Learned estimates of DFT results for real and hypothetical materials:

| Crystal | Symmetry | Case | Theory | Result |
|---|---|---|---|---|
| Ba3SiO5 | I4/mcm | (100) surface plane, from the bulk band edges | ML-r2SCAN | ionisation energy 2.56 eV |
| Cd2TeS | P3m1 | (11-20) surface | ML-r2SCAN+rVV10 | ionisation energy 5.61 eV |
| PbMg15Se8S8 | Fmm2 | - | ML-r2SCAN+rVV10 | average lattice thermal conductivity κ_L at 300 K without isotope scattering (Boltzmann transport equation, r2SCAN) 5.1 W/(m K) |
| MnFe3Pd4Rh2 | C2/m | - | ML-r2SCAN | predicted energy gap 0.00 eV |